Surrogate-model predictions

When R-3m GeSb2Te4(0001) on P42/nmc HfO2(100) is calculated with surrogate r2SCAN+rVV10, the work of separation W_sep is 0.5 J m-2.
We ran surrogate r2SCAN+rVV10 on Pnma Cr3C2(001) on Pm-3m ZrRh3(110) and found that its work of separation W_sep is 4.7 J m-2.